Surrogate-model predictions

[ML-estimated r²SCAN+rVV10] film of tetragonal MoO₂(100) on Ba₃SiO₅(110) (remark: this method failed a lab check: work of separation): ideal work of separation (W_sep) = 1.6 J m-2
[ML-estimated r²SCAN+rVV10] film of NaCl(110) on ZnAs(010): ideal work of separation (W_sep) = 0.38 J m-2
[ML-estimated r²SCAN+rVV10] film of LaPb₃(110) on NbAs₂(20-1): ideal work of separation (W_sep) = 1.83 J m-2
[ML-estimated r²SCAN+rVV10] film of Hf(10-10) on Sr₂Ge(001) (remark: this method failed a lab check: work of separation): ideal work of separation (W_sep) = 1.65 J m-2
[ML-estimated r²SCAN+rVV10] film of Mo(110) on CdAs₂(110) (remark: this method failed a lab check: work of separation): ideal work of separation (W_sep) = 2.71 J m-2
[ML-estimated r²SCAN+rVV10] film of V₆Si₅(010) on Hf(10-10): ideal work of separation (W_sep) = 4.37 J m-2
[ML-estimated r²SCAN+rVV10] film of VNi₃(112) on MgTiO₃(0001) (remark: this method failed a lab check: work of separation): ideal work of separation (W_sep) = 1.26 J m-2
[ML-estimated r²SCAN+rVV10] film of Zr₂Si(211) on YGe(001): ideal work of separation (W_sep) = 2.22 J m-2
[ML-estimated r²SCAN+rVV10] film of Fe₃Al₂Si₄(010) on Nb₅Se₄(100): ideal work of separation (W_sep) = 1.95 J m-2
[ML-estimated r²SCAN+rVV10] film of Cu(111) on Sm₂O₂Te(103) (remark: this method failed a lab check: work of separation): ideal work of separation (W_sep) = 1.2 J m-2
[ML-estimated r²SCAN+rVV10] film of Co₂MnSi(111) on TmTl(111): ideal work of separation (W_sep) = 3.25 J m-2
[ML-estimated r²SCAN+rVV10] film of hexagonal CdSe(11-20) on LiH(100): ideal work of separation (W_sep) = 0.29 J m-2
[ML-estimated r²SCAN+rVV10] film of ZrSi₂(021) on hexagonal CdSe(10-10) (remark: this method failed a lab check: work of separation): ideal work of separation (W_sep) = 0.77 J m-2
[ML-estimated r²SCAN+rVV10] Rh(111) on W2C(101) (ζ-Fe2N structure) (remark: this method has passed no lab check, and failed one on pairs that react): separation work = 4.86 J m-2
[ML-estimated r²SCAN+rVV10] Fe(110)/FeB-structured ZrSi(210) interface (remark: this method has passed no lab check, and failed one on pairs that react): separation work = 3.66 J m-2
[ML-estimated r²SCAN+rVV10] Be(0001)/orthorhombic perovskite-structured LaScO₃(001) interface (remark: this method failed a lab check: a work of adhesion's change between two substrates): separation work = 1.33 J m-2
[ML-estimated r²SCAN+rVV10] film of cubic HfO₂(111) on AlN(0001)B: ideal work of separation (W_sep) = 3.11 J m-2
[ML-estimated r²SCAN+rVV10] film of Nb(110) on AuSn(10-11): ideal work of separation (W_sep) = 2.89 J m-2
[ML-estimated r²SCAN+rVV10] Pm-3m HoRh(110) on Pnma TiSi(210): ideal work of separation (W_sep) = 2.81 J m-2
[ML-estimated r²SCAN+rVV10] film of Ag₃Sn(100) on MoB(001): ideal work of separation (W_sep) = 2.31 J m-2
[ML-estimated r²SCAN+rVV10] film of CuAl(001) on Ni₃Sn₄(001): ideal work of separation (W_sep) = 2.94 J m-2
[ML-estimated r²SCAN+rVV10] Hf(0001)/orthorhombic perovskite-structured YAlO₃(001) interface (remark: this method failed a lab check: a work of adhesion's change between two substrates): separation work = 2.44 J m-2
[ML-estimated r²SCAN+rVV10] R-3m B6O(01-12) on R-3c TeO3(01-12): ideal work of separation (W_sep) = 5.8 J m-2
[ML-estimated r²SCAN+rVV10] Pm-3m HfRu(100) on P63/mmc MoSe2(0001) (remark: this method failed a lab check: work of separation): ideal work of separation (W_sep) = 1.77 J m-2
[ML-estimated r²SCAN+rVV10] C2/m AlNbO4(001) on Ima2 Sr2In2O5(100): ideal work of separation (W_sep) = 1.51 J m-2
[ML-estimated r²SCAN+rVV10] film of TaSb₂(20-1) on ZrGe₂(010): ideal work of separation (W_sep) = 1.91 J m-2
[ML-estimated r²SCAN+rVV10] Cu₃Au(111)/Mn5Si3-structured Ti₅Si₃(10−10) interface (remark: this method has passed no lab check, and failed one on pairs that react): separation work = 3.23 J m-2
[ML-estimated r²SCAN+rVV10] Pbam Ru5Si3(110) on Fm-3m Mg2Si(110) (remark: this method failed a lab check: work of separation): ideal work of separation (W_sep) = 3.05 J m-2
[ML-estimated r²SCAN+rVV10] film of CuInSe₂(110) on CaCrO₄(101): ideal work of separation (W_sep) = 0.54 J m-2
[ML-estimated r²SCAN+rVV10] Pm-3n Nb3Te(111) on P-3m1 Er2O2Se(0001) (remark: this method failed a lab check: work of separation): ideal work of separation (W_sep) = 2.03 J m-2
[ML-estimated r²SCAN+rVV10] Pm-3m PaIr3(100) on F-43m BeS(110) (remark: this method failed a lab check: work of separation): ideal work of separation (W_sep) = 1.7 J m-2
[ML-estimated r²SCAN+rVV10] film of Ce₂N₂Se(01-11) on BaMg₂Sb₂(10-11): ideal work of separation (W_sep) = 0.8 J m-2